Q: What does ML-r2SCAN+rVV10 give for KY2SbTe2 (P-3m1, trigonal)?
A: The predicted change in band gap per unit volumetric strain is 2.81 eV.

Task: estimate the ML-r2SCAN+rVV10 result for PbS2 (Pa-3, cubic).
Answer: predicted change in band gap per unit volumetric strain 2.48 eV

Task: estimate the ML-r2SCAN+U+rVV10 result for V4Cd3Sb2F36 (R-3, rhombohedral).
Answer: predicted change in band gap per unit volumetric strain 0.03 eV

Q: What does ML-r²SCAN give for NaLiB4O7 (P2_12_12_1, orthorhombic)?
A: The predicted change in band gap per unit volumetric strain is -5.10 eV.

Q: What does ML-r²SCAN give for Li6Mn2ON2S (Pc, monoclinic)?
A: The predicted change in band gap per unit volumetric strain is 1.09 eV.

Task: estimate the ML-r²SCAN result for La2Ag2O2TeS (P4mm, tetragonal).
Answer: predicted change in band gap per unit volumetric strain -3.04 eV

Task: estimate the ML-r²SCAN result for AlBi2O4Cl (P4/mmm).
Answer: predicted change in band gap per unit volumetric strain 1.44 eV

Task: estimate the ML-r2SCAN+rVV10 result for C2H3RbY4O4 (P21/c).
Answer: predicted change in band gap per unit volumetric strain -0.23 eV

Task: estimate the ML-r2SCAN+rVV10 result for RbDyGeS4 (P212121) (remark: 4f levels left out).
Answer: predicted change in band gap per unit volumetric strain 1.08 eV

Q: What does ML-r²SCAN give for BeZnP4 (P4_1, tetragonal)?
A: The predicted change in band gap per unit volumetric strain is 1.23 eV.

Q: What does ML-r2SCAN+U give for FeIn2CrO6 (Immm)?
A: The predicted change in band gap per unit volumetric strain is 0.31 eV.

Task: estimate the ML-r²SCAN result for CrTi3(AsO4)6 (R3, rhombohedral).
Answer: predicted change in band gap per unit volumetric strain -1.21 eV

Task: estimate the ML-r²SCAN result for BiSeI (P1, triclinic).
Answer: predicted change in band gap per unit volumetric strain 0.98 eV

Q: What does ML-r²SCAN give for LaTiNbO6 (P-31c, trigonal)?
A: The predicted change in band gap per unit volumetric strain is -1.38 eV.

Task: estimate the ML-r2SCAN+U result for BaAl2NiW3O10 (C2/m, monoclinic).
Answer: predicted change in band gap per unit volumetric strain 0.51 eV

Q: What does ML-r²SCAN give for Zn4SiS6 (Cc)?
A: The predicted change in band gap per unit volumetric strain is -3.94 eV.

Q: What does ML-r²SCAN give for Sc2MgPdO6 (P-43m, cubic)?
A: The predicted change in band gap per unit volumetric strain is -2.69 eV.

Task: estimate the ML-r²SCAN result for V2Sb2O7 (Cm, monoclinic).
Answer: predicted change in band gap per unit volumetric strain 0.94 eV

Q: What does ML-r²SCAN give for Ca3MgAu4F24 (P-1)?
A: The predicted change in band gap per unit volumetric strain is 0.24 eV.

Task: estimate the ML-r2SCAN+rVV10 result for BiSnO2Cl (Cmcm, orthorhombic).
Answer: predicted change in band gap per unit volumetric strain 1.87 eV

Q: What does ML-r2SCAN+rVV10 give for Tl10Mg3Cl16 (I4/m)?
A: The predicted change in band gap per unit volumetric strain is 2.46 eV.

Q: What does ML-r²SCAN give for BaGa2SnO6 (R-3, rhombohedral)?
A: The predicted change in band gap per unit volumetric strain is -5.00 eV.

Q: What does ML-r2SCAN+U give for BiLiPt2O6 (Cmmm, orthorhombic)?
A: The predicted change in band gap per unit volumetric strain is -2.07 eV.

Q: What does ML-r²SCAN give for Pb3Sc4O12 (P-1, triclinic)?
A: The predicted change in band gap per unit volumetric strain is -4.60 eV.

Q: What does ML-r2SCAN+rVV10 give for C14H24AuN2Te10Se4 (P-1, triclinic)?
A: The predicted change in band gap per unit volumetric strain is 0.36 eV.

Task: estimate the ML-r²SCAN result for Ca6Nb2O11 (P1, triclinic).
Answer: predicted change in band gap per unit volumetric strain -1.19 eV

Task: estimate the ML-r2SCAN+rVV10 result for C10H9PO6Mg (P-1).
Answer: predicted change in band gap per unit volumetric strain 1.46 eV

Q: What does ML-r²SCAN give for LiBaP3O9 (P212121)?
A: The predicted change in band gap per unit volumetric strain is -3.68 eV.

Q: What does ML-r²SCAN give for Ba3Sr2Ca4Zn3Ge6O24 (P3)?
A: The predicted change in band gap per unit volumetric strain is -3.85 eV.

Task: estimate the ML-r²SCAN result for PdSnCl6 (R-3).
Answer: predicted change in band gap per unit volumetric strain 0.80 eV